Estimated by a model fitted to DFT

I4/mmm ZrAl3(001) on I41md TaP(001) by ML-estimated r2SCAN+rVV10 → ideal work of separation 4.1 J m-2
R-3m SmSI(0001) on Pnma BeAl2O4(100) by ML-estimated r2SCAN+rVV10 → ideal work of separation 0.4 J m-2
Fm-3m Th(111) on Fd-3m YIr2(110) by ML-estimated r2SCAN+rVV10 → ideal work of separation 4.2 J m-2
film of CuAl(112̄) on VTc(100) by ML-estimated r2SCAN+rVV10 → ideal work of separation 4.3 J m-2
Cu(111)/rock salt-type TaC(001) interface by ML-estimated r2SCAN+rVV10 (remark: this method has passed no lab check, and failed one on pairs that react) → ideal work of separation 2.5 J m-2
film of Ta₂C(011̄1) on Cr₂AlC(0001) by ML-estimated r2SCAN+rVV10 → ideal work of separation 4.8 J m-2
film of Rh₂P(100) on Au(100) by ML-estimated r2SCAN+rVV10 → ideal work of separation 3.3 J m-2
film of Ti₂N(210) on Sb₂Te₂Se(0001) by ML-estimated r2SCAN+rVV10 (remark: this method failed a lab check: work of separation) → ideal work of separation 2.4 J m-2
film of Ca₄Sb₂O(001) on CdTe(110) by ML-estimated r2SCAN+rVV10 → ideal work of separation 0.4 J m-2
film of Pd₄S(110) on NbAu₂(101̄0) by ML-estimated r2SCAN+rVV10 → ideal work of separation 5.2 J m-2
film of Y₂C(0001) on PdTe(0001) by ML-estimated r2SCAN+rVV10 → ideal work of separation 3.2 J m-2
film of Co₂B(110) on Hf(0001) by ML-estimated r2SCAN+rVV10 → ideal work of separation 5.1 J m-2
film of ZrGe₂(001) on KMgF₃(100) by ML-estimated r2SCAN+rVV10 (remark: this method failed a lab check: work of separation) → ideal work of separation 0.6 J m-2
film of TiSe(101̄0) on Ag(111) by ML-estimated r2SCAN+rVV10 → ideal work of separation 1 J m-2
film of Be(0001) on GaO₂H(100) by ML-estimated r2SCAN+rVV10 (remark: this method failed a lab check: work of separation) → ideal work of separation 0.4 J m-2
film of ThTe(110) on BaTe(100) by ML-estimated r2SCAN+rVV10 (remark: this method failed a lab check: work of separation) → ideal work of separation 0.6 J m-2
film of body-centered cubic W(111) on Pd₃Sn(110) by ML-estimated r2SCAN+rVV10 → ideal work of separation 4.7 J m-2
film of YIr₂(100) on Ir₂P(100) by ML-estimated r2SCAN+rVV10 → ideal work of separation 4.7 J m-2
P4/mbm Ta3B2(110) on P63/mmc Cr2AlC(0001) by ML-estimated r2SCAN+rVV10 → ideal work of separation 5.3 J m-2
Ga(010)/TaN(101̄0) (tungsten carbide type) interface by ML-estimated r2SCAN+rVV10 (remark: this method has passed no lab check, and failed one on pairs that react) → ideal work of separation 1.4 J m-2
film of V(110) on ThNi₂(0001) by ML-estimated r2SCAN+rVV10 → ideal work of separation 5.1 J m-2
film of V₂C(110) on ZrH₂(101) by ML-estimated r2SCAN+rVV10 → ideal work of separation 2.9 J m-2
film of Co₂B(101) on MnSb(101̄0) by ML-estimated r2SCAN+rVV10 → ideal work of separation 2.7 J m-2
film of HfB₂(101̄1) on ZrN(100) by ML-estimated r2SCAN+rVV10 → ideal work of separation 2.4 J m-2
Im-3m Mo(110) on R-3 ZnPdF6(0001) by ML-estimated r2SCAN+rVV10 (remark: this method failed a lab check: work of separation) → ideal work of separation 5.2 J m-2
Pm-3m TaIr3(110) on R-3m NaLuS2(10-14) by ML-estimated r2SCAN+rVV10 (remark: this method failed a lab check: work of separation) → ideal work of separation 2.3 J m-2
CoAl(110)/rutile-type IrO₂(100) interface by ML-estimated r2SCAN+rVV10 (remark: this method has passed no lab check, and failed one on pairs that react) → ideal work of separation 3.7 J m-2
film of V₂C(010) on YB₂(112̄0) by ML-estimated r2SCAN+rVV10 → ideal work of separation 4 J m-2
film of NbSb₂(001) on Mg₃Sb₂(101̄1) by ML-estimated r2SCAN+rVV10 (remark: this method failed a lab check: work of separation) → ideal work of separation 1.3 J m-2
Cmcm V2B3(111) on P6/mmm LaCu2(0001) by ML-estimated r2SCAN+rVV10 → ideal work of separation 3.1 J m-2
Fd-3m HfW2(100) on P63/mmc Ta2GaC(0001) by ML-estimated r2SCAN+rVV10 → ideal work of separation 5.1 J m-2
film of In(001) on ThTe(110) by ML-estimated r2SCAN+rVV10 → ideal work of separation 1.4 J m-2